Values estimated by a neural network (not simulated directly):

Within ML-r2SCAN, the (0001) surface of HfSi3C4 (P3m1) is found to have an ionization potential of 4.95 eV.